Predictions of a model fitted to DFT for real and hypothetical materials (not first-principles results)

When the (001) surface of ZnN2O2F4 [Pmmn] is calculated with ML-r2SCAN+rVV10, the E_surf is 0.30 J/m^2.
When ZnNiW3S8 [C2] is calculated with ML-hybrid DFT (HSE06), the estimated band gap Eg is 1.14 eV.
When RbScO2 [R-3m] is calculated with ML-DFT (r2SCAN), the low-frequency dielectric constant is 17.0.
When Hf0.61Y0.39O1.805 glass is calculated with ML-r2SCAN+rVV10 (remark: a learned potential made the glass), the density is 7.88 g/cc.
We ran ML-DFT (r2SCAN) on a neutral vacancy on the Sn sublattice in CuSnO3 [Pnma] (in the tin-rich limit) and found that its E_f is 9.07 eV.
We ran an ML model of the study of a defect (r2SCAN, against HSE06's band edges) on Ga on La's site in LaMg3InAs4 [P-42m] (remark: further charges may be stable) and found that its defect formation energy (DFE) with EF at the center of the band gap, under defect-favoring growth conditions is 1.46 eV.
We ran ML-r2SCAN+rVV10 on Re(0001) on LiYF4(101) (scheelite structure) (remark: this method failed a lab check) and found that its work of separation is 0.54 J/m^2.
When Sb4Te2SeS3 [Pmc21] is calculated with ML-r2SCAN+rVV10, the hole mass is 0.62 mₑ.
We ran an ML model of a dielectric-dependent hybrid + SOC on CaTiO3/K0.5Na0.5TaO3 on KNbO3(001) (remark: this method failed a lab check) and found that its valence band offset of the first layer with respect to the second layer is 0.22 eV.
When a (100)-oriented surface of Ca8Cu8Sn3Ge [Im-3m] is calculated with ML-DFT (r2SCAN), the workfunction is 2.76 eV.
We ran ML-r2SCAN+D3 on Ga8Ge27Se65 glass (remark: a learned potential made the glass) and found that its estimated gap without tail states is 1.62 eV.
When Si3Au on an amorphous ZrO2 substrate is calculated with ML-DFT (r2SCAN) (remark: a learned potential made the glass), the unrelaxed work of adhesion is 2.08 J/m^2.